Estimates from a network trained on simulations for materials that may not exist (not calculations)

When the (110) surface of cubic Rh$_{10}$Mg$_5$Si$_{16}$ [No. 216] is calculated with ML-r²SCAN, the electron work function is 4.37 eV. We ran ML-r2SCAN+rVV10 on monoclinic PrRbSiSe$_4$ [No. 4] (remark: 4f levels left out) and found that its estimated band gap E$_g$ is 2.54 eV. When orthorhombic CoLaNaSi$_3$ [No. 69] is calculated with ML-r²SCAN, the estimated band gap E$_g$ is 0.00 eV. When the Ga$_2$AsP(001) (P$\bar{4}$m2) [zincblende (100)]/KPrTe$_2$(0001) (R$\bar{3}$m) interface, coincidence cell 2 is calculated with ML-r2SCAN+rVV10 (remark: this method failed a lab check), the separation work is 0.49 J m⁻².